These calculated values have been blurred a little, so none is exact.

We report the approximate DFT-r2SCAN migration barrier (in all three dimensions) for diffusion of the Be_Zn-V_Zn complex in zincblende ZnS (F-43m, q = -2) as 2.3 eV.
[approximate DFT-HSE06] The migration barrier (in all three dimensions) for diffusion of interstitial lanthanum in fluorite-type CaF2 (Fm-3m, q = +3) is about 3.25 eV.
Modelling diffusion of interstitial ruthenium in rhombohedral YOF (R-3m, q = +2) (remark: r2SCAN's barrier changed by +0.42 eV from the smaller supercell to the larger, so it may not be converged in the cell's size; In r2SCAN the search met a form with two or more host atoms on other elements' sites, 3.0 eV under the path's top; If the spin changes on the way, to 2 unpaired electrons, the barrier in r2SCAN could be as low as 4.18 eV; If the spin changes on the way, to 2 unpaired electrons, the barrier in HSE06 could be as low as 4.18 eV) with approximate DFT-HSE06, one finds that the migration barrier (within the (0 0 1) plane) is 4.80 eV.
Approximate DFT-r2SCAN predicts the migration barrier (in all three dimensions) for diffusion of interstitial gold in zincblende InP (F-43m, q = +1) to be about 0.6 eV.
Note that the approximate DFT-r2SCAN migration barrier (in all three dimensions) for Ta migration by the vacancy mechanism in Ir (Fm-3m, fcc, on Ir's site, paired with a vacancy of Ir) is 2.45 eV.
According to approximate DFT-HSE06, the migration barrier (in all three dimensions) for Au migration by the interstitial mechanism in Al2O3 (R-3c, corundum, charge -1) (remark: In r2SCAN a form with the displaced host atom further from the guest, or the host further rearranged, lies up to 0.1 eV below the lowest compact form) equals 0.75 eV.
The approximate DFT-r2SCAN migration barrier (in all three dimensions) for Ni migration by the vacancy mechanism in ZnS (F-43m, zinc-blende, on Zn's site, paired with a vacancy of Zn, charge -2, unpaired electrons: 2) is 1.23 eV.
Property: migration barrier (along [0 0 1]); system: In migration by the interstitial mechanism in Al2O3 (R-3c, corundum, charge +1); approximate DFT-r2SCAN value: about 1.6 eV.
Within the approximate DFT-r2SCAN approximation, the migration barrier (in all three dimensions) for diffusion of interstitial indium in zincblende CdTe (F-43m, q = +3) (remark: In r2SCAN a form with the displaced host atom further from the guest, or the host further rearranged, lies up to 0.6 eV below the lowest compact form) takes the value about 1.1 eV.
For a system consisting of Hf migration by the interstitial mechanism in GeO2 (P3121, α-quartz, charge +4), the approximate DFT-HSE06 migration barrier (along [0 0 1]) is 1.28 eV.
The approximate DFT-HSE06 data give the migration barrier (along [0 0 1]) for diffusion of interstitial potassium in β-Si3N4 (P63/m, q = +1) as 0.3 eV.
The approximate DFT-HSE06 result for the migration barrier (within the (0 0 1) plane) of diffusion of interstitial zinc in hexagonal La2O3 (P-3m1, q = 0) is 0.57 eV.
